Estimates from a network trained on simulations for known or invented materials.

According to ML-r2SCAN+rVV10, CsCuIn$_2$Se$_4$ (#82) (300 K) has an isotopically pure lattice thermal conductivity of 1.16 W m-1 K-1. According to ML-DFT-r2SCAN, SrSi$_4$O$_9$ (#5) (300 K) has an isotopically pure lattice thermal conductivity of 5.9 W m-1 K-1. At the ML-r2SCAN+rVV10 level, Bi$_2$As$_2$Se$_5$O$_{12}$ (#2) (300 K) shows an isotopically pure lattice thermal conductivity of 0.85 W m-1 K-1. At the ML-DFT-r2SCAN level, Th$_3$Al$_8$SiC$_{10}$ (#61) (300 K) shows an isotopically pure lattice thermal conductivity of 6.5 W m-1 K-1. According to ML-DFT-r2SCAN, Cs$_2$AgH$_{12}$F$_{15}$ (#36) (temperature: 300) has a direction-averaged phonon thermal conductivity of the isotopically pure crystal at room temperature from the Boltzmann transport equation with r2SCAN of 0.56 W m-1 K-1. At the ML-DFT-r2SCAN level, RbYO2 (Pna21) shows a direction-averaged phonon thermal conductivity of the isotopically pure crystal at room temperature from the Boltzmann transport equation with r2SCAN of 2.00 W m-1 K-1. At the ML-DFT-r2SCAN level, SrY$_2$SnTeO$_{10}$ (#163) (300 K) shows an isotopically pure lattice thermal conductivity of 5.4 W m-1 K-1. According to ML-r2SCAN+rVV10, Na2CoSi2Se6 (I4/mcm) (at 300 K) has an isotopically pure lattice thermal conductivity of 0.82 W m-1 K-1. At the ML-r2SCAN+rVV10 level, Sr$_4$As$_2$Te (#122) (300 K) shows an isotopically pure lattice thermal conductivity of 1.40 W m-1 K-1. According to ML-DFT-r2SCAN, Na$_2$Ca$_2$Ge$_5$O$_{13}$ (#2) (temperature: 300) has a direction-averaged phonon thermal conductivity of the isotopically pure crystal at room temperature from the Boltzmann transport equation with r2SCAN of 1.28 W m-1 K-1. At the ML-r2SCAN+U level, GdTiO3 (Pnma) (at 300 K) shows an isotopically pure lattice thermal conductivity of 6.0 W m-1 K-1. At the ML-DFT-r2SCAN level, Ag2InAlTe2Se2 (P-1) shows a direction-averaged phonon thermal conductivity of the isotopically pure crystal at room temperature from the Boltzmann transport equation with r2SCAN of 0.66 W m-1 K-1. According to ML-DFT-r2SCAN, Sr$_3$YRhO$_6$ (#167) (300 K) has an isotopically pure lattice thermal conductivity of 5.7 W m-1 K-1. According to ML-DFT-r2SCAN, RbGdHfO$_4$ (#113) (300 K) has an isotopically pure lattice thermal conductivity of 4.1 W m-1 K-1. At the ML-r2SCAN+rVV10 level, As2HgS4 (C2/m) (at 300 K) shows an isotopically pure lattice thermal conductivity of 1.39 W m-1 K-1. At the ML-r2SCAN+rVV10 level, KTlGa$_2$Te$_3$ (#2) shows a direction-averaged phonon thermal conductivity of the isotopically pure crystal at room temperature from the Boltzmann transport equation with r2SCAN of 0.42 W m-1 K-1.